Rough figures, taken from calculations and perturbed at random.

Our approximate HSE06 estimate of the complex binding energy (> 0 is attractive) for neutral pair from neutral constituents for Ge on Zr's site next to a vacancy of Zr in monoclinic ZrO2 (P21/c) (remark: the host may rearrange around Ge_Zr–v_Zr(0); the host may rearrange around v_Zr(0); v_Zr can rearrange into a lower defect) is about 1.3 eV.
Approximate HSE06 complex binding energy (> 0 is attractive) for neutral pair from neutral constituents for yttrium at the hafnium position next to lanthanum at the zirconium position in monoclinic HZO (No. 7, ordered alloy phase): 0.8 eV.
Method: approximate HSE06; property: complex binding energy (> 0 is attractive) for neutral pair from neutral constituents; structure: a zinc vacancy next to aluminum at the zinc position in cubic zinc selenide; value: about 2.5 eV.
For reference, the approximate HSE06 complex binding energy (> 0 is attractive) for neutral pair from neutral constituents for a silicon vacancy next to an oxygen vacancy in zircon-type ZrSiO₄ (remark: v_O–v_Si can rearrange into a lower defect; v_Si(0) can rearrange into a lower defect; the host may rearrange around v_Si(0); v_Si can rearrange into a lower defect) is about 6.48 eV.
Turning to tin at the zinc position next to tin at the zinc position in wurtzite zinc oxide, the approximate HSE06 complex binding energy (> 0 is attractive) for neutral pair from neutral constituents amounts to about 0.48 eV.
The approximate HSE06 functional places the complex binding energy (> 0 is attractive) for neutral pair from neutral constituents for Al on La's site next to F on O's site in hexagonal La2O3 (P-3m1) (remark: a level of F_O(0) may be missing) at 0.79 eV.
The value we adopt for the approximate HSE06 complex binding energy (> 0 is attractive) for neutral pair from neutral constituents of an oxygen vacancy next to an oxygen vacancy in monoclinic IGZO (No. 10, ordered alloy phase) is 0.4 eV.
When silicon at the aluminum position next to magnesium at the aluminum position in wurtzite aluminum nitride (No. 186) is treated with approximate HSE06, the complex binding energy (> 0 is attractive) for neutral pair from neutral constituents is 6.1 eV.
Next is yttrium at the hafnium position next to indium at the hafnium position in monoclinic hafnium oxide (remark: the host may rearrange around In_Hf–Y_Hf(0)), where approximate HSE06 puts the complex binding energy (> 0 is attractive) for neutral pair from neutral constituents at about 1.3 eV.
